Machine-learning estimates, not calculations

1. ceria (ceric oxide), Ga–Sc defect pair (Ga_O–Sc_Ce): ML-predicted HSE06 binding energy for Ga_O′ + Sc_Ce′ → (Ga_O–Sc_Ce)′′ (positive = bound) 0.75 eV
2. rutile tin(IV) oxide, S–Sn defect pair (S_O–Sn_O): ML-HSE06 (remark: shallow levels aren't counted) (+1/0) CTL above the VBM 2.26 eV
3. 2H-tungsten(IV) selenide [P6_3/mmc], F–H defect pair (F_i–H_i): surrogate HSE06 binding energy for Fermi energy at the conduction band edge (positive = bound) 0.48 eV
4. HfZrO4 (hafnium zirconate) [Pc], Ge–W defect pair (Ge_Zr–W_Hf), an ordered alloy: ML-predicted HSE06 binding energy for Ge_Zr^{•} + W_Hf^{••} → (Ge_Zr–W_Hf)^{•••} (positive = bound) 0.1 eV
5. 3C-carborundum, B–Pd defect pair (B_C–Pd_C): estimated HSE06 binding energy for B_C^{×} + Pd_C^{••} → (B_C–Pd_C)^{••} (positive = bound) 1.06 eV
6. ferroelectric orthorhombic hafnium(IV) oxide, Br–H defect pair (Br_O–H_i): estimated HSE06 (remark: shallow levels aren't counted) (+4/+2) CTL below the CBM 5.5 eV
7. α-aluminum(III) oxide [R-3c], Fe–Ti defect pair (Fe_Al–Ti_Al): surrogate HSE06 binding energy for Fermi energy at mid-gap (positive = bound) 0.61 eV
8. anatase titanium(IV) oxide, Fe–vacancy defect pair (Fe_Ti–Vac_Ti): estimated HSE06 (remark: shallow levels aren't counted) (0/−1) CTL above the VBM 1.54 eV
9. beta-gallium sesquioxide, Ca–vacancy defect pair (Ca_Ga–Vac_Ga): ML-estimated HSE06 (remark: shallow levels aren't counted) (−3/−4) CTL above the VBM 2.6 eV
10. tetragonal tin(II) oxide, diffusion of interstitial Br, +1 charge state: ML-estimated r2SCAN migration barrier 0.67 eV
11. zinc-blende CdTe [F-43m], I on Te's site next to interstitial Co: ML-HSE06 binding energy for I_Te^{•} + Co_i^{•} + 2 e⁻ → (I_Te–Co_i)^{×} (positive = bound) -0.1 eV
12. GaN (gallium mononitride), Ba–C defect pair (Ba_Ga–C_i): ML-estimated HSE06 binding energy for Ba_Ga′ + C_i^{×} → (Ba_Ga–C_i)′ (positive = bound) 0.57 eV
13. cubic scandium sesquioxide, Ga–N defect pair (Ga_Sc–N_i): ML-HSE06 (remark: shallow levels aren't counted) (+2/+1) CTL above the VBM 1.93 eV
14. m-zirconium(IV) oxide, Ga–In defect pair (Ga_Zr–In_Zr): ML-HSE06 binding energy for neutral defects (positive = bound) 1.36 eV
15. Si (elemental silicon), Ag–La defect pair (Ag_Si–La_Si): estimated HSE06 (remark: shallow levels aren't counted) (0/−1) CTL above the VBM 0.98 eV
16. InGaZnO4 [P2/m], Ti on In's site next to Zr on In's site, an ordered alloy: ML-HSE06 binding energy for Fermi energy at the conduction band edge (positive = bound) -0.15 eV
17. rutile germanium(IV) oxide [P4_2/mnm], Ag–Ca defect pair (Ag_Ge–Ca_Ge): ML-HSE06 (remark: shallow levels aren't counted) (−1/−2) CTL above the VBM 1.52 eV
18. cuprite (red copper oxide), W–Cu defect pair (W_Cu–Cu_i): ML-HSE06 (remark: shallow levels aren't counted) (+1/0) CTL above the VBM 1.03 eV
19. zinc-blende GaSb [F-43m], Al on Ga's site next to Si on Ga's site: ML-predicted HSE06 binding energy for Fermi energy at mid-gap (positive = bound) 0 eV
20. HfSiO4 [I41/amd], Ga on Hf's site next to Sr on Hf's site: ML-HSE06 binding energy for Ga_Hf^{×} + Sr_Hf^{•} → (Ga_Hf–Sr_Hf)^{•} (positive = bound) 0.89 eV
21. zinc blende boron nitride, diffusion of interstitial Pt, neutral: surrogate r2SCAN migration barrier 1.5 eV
22. ZnO (zinc monoxide), Na–Na defect pair (Na_Zn–Na_Zn): ML-predicted HSE06 binding energy for Na_Zn′ + Na_Zn′ → (Na_Zn–Na_Zn)′′ (positive = bound) -0.56 eV
23. AlN (aluminium nitride), vanadium interstitial adjacent to the vanadium interstitial: ML-HSE06 binding energy for vanadium_i^{×} + vanadium_i^{•} → (vanadium_i–vanadium_i)^{•} (positive = bound) 1.54 eV
24. α-quartz silicon(IV) oxide [P3_221], F–I defect pair (F_O–I_O): estimated HSE06 binding energy for Fermi energy at mid-gap (positive = bound) -0.18 eV
25. diamond (carbon), P–Pd defect pair (P_C–Pd_C): ML-HSE06 (remark: shallow levels aren't counted) (+2/+1) CTL above the VBM 0.01 eV
26. zinc-blende SiGe [F-43m], Sc on Ge's site next to interstitial F, an ordered alloy: ML-predicted HSE06 binding energy for neutral defects (positive = bound) 1.78 eV
27. cubic Y2O3 [Ia-3], Si on Y's site next to Ti on Y's site: ML-HSE06 (remark: shallow levels aren't counted) (+1/0) CTL above the VBM 4.57 eV
28. 2H-MoS2 [P63/mmc], Re on Mo's site next to interstitial Fe: ML-estimated HSE06 binding energy for Re_Mo^{•} + Fe_i^{•} → (Re_Mo–Fe_i)^{••} (positive = bound) -0.39 eV
29. zircon-type ZrSiO4, Be–Ti defect pair (Be_Zr–Ti_Si): surrogate HSE06 (remark: shallow levels aren't counted) (+1/0) CTL above the VBM 0.62 eV
30. GaAs (gallium monoarsenide), vacancy-mediated S diffusion on the As sublattice, neutral: ML-HSE06 migration barrier 2.58 eV
31. ZnTe (zinc telluride), C–Na defect pair (C_i–Na_i): surrogate HSE06 binding energy for C_i^{×} + Na_i^{•} → (C_i–Na_i)^{•} (positive = bound) 0.4 eV
32. beta-trisilicon tetranitride [P6_3/m], K–Si defect pair (K_Si–Si_N): ML-HSE06 binding energy for Fermi energy at the valence band edge (positive = bound) 6.33 eV